Approximate values from a learned model for possibly hypothetical materials:

We ran ML-r²SCAN+rVV10 on non-crystalline Ag16Hf45Se39 (remark: a learned potential made the glass) and found that its E-modulus is 72 GPa.